* CaIn$_{6}$Sn in No. 123: ML-r²SCAN mean interband ε2 from 800 to 2500 nm 84.1
* LaPdFeGe in Cmcm: ML-r²SCAN mean interband ε2 from 800 to 2500 nm 34.4
* CuMg$_{11}$Y in No. 12: ML-r²SCAN mean interband ε2 from 800 to 2500 nm 55.7
* AuGa$_{2}$La$_{8}$ in No. 156: ML-r²SCAN mean interband ε2 from 800 to 2500 nm 55.5
* La2Ni3AgTe4 in P3: ML-r²SCAN mean interband ε2 from 800 to 2500 nm 14.7
* Ga$_{3}$Si$_{2}$Zr$_{2}$ in No. 12: ML-r²SCAN mean interband ε2 from 800 to 2500 nm 38.2
* RbTh4Mo11Se7 in I4/m: ML-r²SCAN mean interband ε2 from 800 to 2500 nm 13.3
* Au$_{2}$Mg$_{3}$Pd in No. 164: ML-r²SCAN mean interband ε2 from 800 to 2500 nm 24.6
* IrNi$_{4}$Pd$_{5}$ in No. 123: ML-r²SCAN mean interband ε2 from 800 to 2500 nm 59.0
* Co$_{2}$CrGe$_{4}$Zr in No. 99: ML-r²SCAN mean interband ε2 from 800 to 2500 nm 34.4
* Dy3Zr6As3C in Cm: ML-r²SCAN mean interband ε2 from 800 to 2500 nm 27.1
* PtWZn$_{2}$ in No. 123: ML-r²SCAN mean interband ε2 from 800 to 2500 nm 35.7